- Cu2MnSnSeS3 in Cm: ML-DFT (r2SCAN) log-log slope of magnetic moment versus volume 0.12
- Mn13Mo2 in C2/m: ML-DFT (r2SCAN) log-log slope of magnetic moment versus volume 0.97
- VIr6In in P4/mmm: ML-DFT (r2SCAN) log-log slope of magnetic moment versus volume 6.87
- BaSrCu2 in P-6m2: ML-r2SCAN+rVV10 log-log slope of magnetic moment versus volume -0.85
- Sr4MnSn3O12 in Im-3m: ML-r2SCAN+U log-log slope of magnetic moment versus volume 0.47
- Tb3Mn4Fe4 in Immm: ML-DFT (r2SCAN) (remark: 4f moments left out) log-log slope of magnetic moment versus volume 0.72
- TiV6Sn6 in P6/mmm: ML-DFT (r2SCAN) log-log slope of magnetic moment versus volume 7.25
- Ga2CaCo3O8 in P4_332: ML-r2SCAN+U log-log slope of magnetic moment versus volume 0.32
- Zr5Pd4Ru3Au6 in P4/mmm: ML-DFT (r2SCAN) log-log slope of magnetic moment versus volume 3.98
- GaO(MoO4) in C2/c: ML-DFT (r2SCAN) log-log slope of magnetic moment versus volume 0.04
- CaMnNiGe2 in I-4m2: ML-DFT (r2SCAN) log-log slope of magnetic moment versus volume 0.65
- Tl3CdRu4Pt3 in P3: ML-DFT (r2SCAN) log-log slope of magnetic moment versus volume 2.14
- Mg9Co2CuMoN4 in P4/mmm: ML-DFT (r2SCAN) log-log slope of magnetic moment versus volume 1.01
- MnNi5In4 in P4/mmm: ML-DFT (r2SCAN) log-log slope of magnetic moment versus volume 0.56
- CaZn4V3O12 in Cc: ML-r2SCAN+U log-log slope of magnetic moment versus volume 0.14
- Ca4Fe2CoS2O5 in P3m1: ML-DFT (r2SCAN) log-log slope of magnetic moment versus volume 0.20
- Ga5Cu3Ge4 in P31m: ML-DFT (r2SCAN) log-log slope of magnetic moment versus volume 1.11
- CaTa4Ga8Ru4Rh2 in Fm-3m: ML-DFT (r2SCAN) log-log slope of magnetic moment versus volume 2.99
- Na2NbVO6 in P2_1/c: ML-r2SCAN+U log-log slope of magnetic moment versus volume 0.93
- Co2NiPt2 in Pc: ML-DFT (r2SCAN) log-log slope of magnetic moment versus volume 0.44
- BaCdMnGaO5 in C2: ML-r2SCAN+U log-log slope of magnetic moment versus volume 0.20
- CuMn5Ni2O8 in I4mm: ML-r2SCAN+U log-log slope of magnetic moment versus volume 0.23
- CaVGe3 in P6_3/mmc: ML-DFT (r2SCAN) log-log slope of magnetic moment versus volume 5.05